Estimates for ideal, clean interfaces

Q: What does surrogate r2SCAN+rVV10 give for an α-Cr2O3(0001)/cubic Mg2Sn(111) stack?
A: The ideal work of separation is 2.86 J/m^2.